ML estimates (not first-principles results):

We ran ML-r2SCAN+rVV10 on amorphous Ga49Nb29La22 oxide (remark: a learned potential made the glass) and found that its density is 5.26 g/cm³. When Ti40Zr60 amorphous alloy is calculated with ML-r²SCAN (remark: a learned potential made the glass), the density is 5.85 g/cm³. When a-As29Sr44S27 is calculated with ML-r2SCAN+rVV10 (remark: a learned potential made the glass), the density is 4.32 g/cm³. When amorphous 73.8SiO2–19.3GeO2–7Ta2O5 (mol%) is calculated with ML-r2SCAN+rVV10 (remark: a learned potential made the glass), the density is 3.17 g/cm³. We ran ML-r2SCAN+rVV10 on Ge25Ag47In28 amorphous alloy (remark: a learned potential made the glass) and found that its density is 7.69 g/cm³. When amorphous Si56La26Hf11Ti7 oxide is calculated with ML-r2SCAN+rVV10 (remark: a learned potential made the glass), the density is 4.35 g/cm³. When amorphous 55.7SiO2–35HfO2–9.3B2O3 (mol%) is calculated with ML-r2SCAN+rVV10 (remark: a learned potential made the glass), the density is 4.26 g/cm³. We ran ML-r2SCAN+rVV10 on amorphous 61.4SiO2–20.5Y2O3–18.1TiO2 (mol%) (remark: a learned potential made the glass) and found that its density is 3.62 g/cm³. We ran ML-r2SCAN+rVV10 on amorphous 55La2O3–45Sc2O3 (mol%) (remark: a learned potential made the glass) and found that its density is 5.39 g/cm³. We ran ML-r2SCAN+rVV10 on amorphous 39TiO2–33ZrO2–28HfO2 (mol%) (remark: a learned potential made the glass) and found that its density is 6.10 g/cm³. When a-Ge4In3Se93 is calculated with ML-r2SCAN+rVV10 (remark: a learned potential made the glass), the density is 4.29 g/cm³. We ran ML-r2SCAN+rVV10 on a-Hf0.77Zn0.13Si0.1O1.314N0.371 (remark: a learned potential made the glass) and found that its density is 8.75 g/cm³. When amorphous Sn53Si47 oxide is calculated with ML-r2SCAN+rVV10 (remark: a learned potential made the glass), the density is 4.37 g/cm³. We ran ML-r2SCAN+rVV10 on amorphous 62.1ZrO2–20.7Ta2O5–17.2La2O3 (mol%) (remark: a learned potential made the glass) and found that its density is 6.57 g/cm³. When amorphous 49.6WO3–25.6P2O5–24.8K2O (mol%) is calculated with ML-r2SCAN+rVV10 (remark: a learned potential made the glass), the density is 3.92 g/cm³. When amorphous 77.3SiO2–6.6La2O3–12.2MgO–3.9K2O (mol%) is calculated with ML-r2SCAN+rVV10 (remark: a learned potential made the glass), the density is 2.94 g/cm³. When amorphous 59GeO2–15.6Al2O3–25.4ZnO (mol%) is calculated with ML-r2SCAN+rVV10 (remark: a learned potential made the glass), the density is 4.24 g/cm³. When amorphous La62Zr38 oxynitride with 12% N is calculated with ML-r2SCAN+rVV10 (remark: a learned potential made the glass), the density is 5.94 g/cm³. We ran ML-r2SCAN+rVV10 on amorphous 55TiO2–45PbO (mol%) (remark: a learned potential made the glass) and found that its density is 6.31 g/cm³. When amorphous 51GeO2–44.8SnO2–4.2In2O3 (mol%) is calculated with ML-r2SCAN+rVV10 (remark: a learned potential made the glass), the density is 5.41 g/cm³. We ran ML-r2SCAN+rVV10 on amorphous 70.9Ta2O5–15.4TiO2–13.7BaO (mol%) (remark: a learned potential made the glass) and found that its density is 7.15 g/cm³. When amorphous La57Mo43 oxide is calculated with ML-r2SCAN+rVV10 (remark: a learned potential made the glass), the density is 5.92 g/cm³. When a-Fe54N32Si14 is calculated with ML-r²SCAN (remark: a learned potential made the glass), the density is 6.07 g/cm³. We ran ML-r2SCAN+rVV10 on amorphous Cu85Al9Ni6 oxide (remark: a learned potential made the glass) and found that its density is 5.43 g/cm³. We ran ML-r²SCAN on Co70Nb16B10Zr4 amorphous alloy (remark: a learned potential made the glass) and found that its density is 8.55 g/cm³. We ran ML-r2SCAN+rVV10 on amorphous 64HfO2–36MgO (mol%) (remark: a learned potential made the glass) and found that its density is 7.84 g/cm³. When a-Si0.43Al0.35Zr0.13B0.09O0.817N0.642 is calculated with ML-r2SCAN+rVV10 (remark: a learned potential made the glass), the density is 3.25 g/cm³. When amorphous Hf28Se72 is calculated with ML-r2SCAN+rVV10 (remark: a learned potential made the glass), the density is 7.12 g/cm³. When amorphous Co76B18P6 is calculated with ML-r²SCAN (remark: a learned potential made the glass), the density is 8.18 g/cm³. When amorphous Ti40Ga28Sn22Si10 oxide is calculated with ML-r2SCAN+rVV10 (remark: a learned potential made the glass), the density is 4.71 g/cm³. When a-Ge33Se42Te25 is calculated with ML-r2SCAN+rVV10 (remark: a learned potential made the glass), the density is 4.68 g/cm³. We ran ML-r2SCAN+rVV10 on amorphous Ti80Al13Se7 oxide (remark: a learned potential made the glass) and found that its density is 3.88 g/cm³.